According to ML-r²SCAN, Zr6CCl12 [R-3] (at 300 K) has a median free path ℓ of the phonons that carry heat of 35.2 nm.

At the ML-r2SCAN+rVV10 level, Mg2GeTe2Se2 [P1] shows a SOC-corrected formation energy of -0.77 eV/atom.

According to ML-r²SCAN, ZrNi2CoAl [I-4m2] has an interband contribution to ε2 at 1.5 eV of 27.8.

At the ML-r²SCAN level, Pr3Au2Al4 [C2/m] shows a single-crystal elastic constant C12 of 55 GPa.

At the ML-r2SCAN+rVV10 with HSE06 band edges level, a cubic ruthenium aluminide (110)/rhombohedral calcium hexafluoroplatinate (11-20) stack, fit 2 (remark: this method failed a lab check) shows an EF − Ev at the interface of 3.68 eV.

At the ML-r²SCAN level, C7ScY12 [R-3] shows a N(EF) of 0.427 per eV per atom.

According to ML-r²SCAN, Al3Ge6Ni2Si3Ti3 [R-3m] has a maximum magnetic moment on an individual atom of 0.316 μB.

At the ML-r²SCAN level, Hg2Ir2Pb3O11 [Fd-3m] shows a predicted SOC-corrected band gap of 0.00 eV.

At the ML-r²SCAN level, CuRhS4Sn [Imma] shows an effective mass of the hole polaron of 1.12 mₑ.

At the ML-r²SCAN level, Y4Sr15La [P4/mmm] shows a N(EF) of 0.82 per eV per atom.

According to ML-r²SCAN, ZrMgSb [Cmcm] has a spectral reflectance R(λ) at 633 nm of 44.7 %.

At the ML-r²SCAN level, Al4Fe5Y [Cc] shows a spectral reflectance R(λ) at 633 nm of 55.5 %.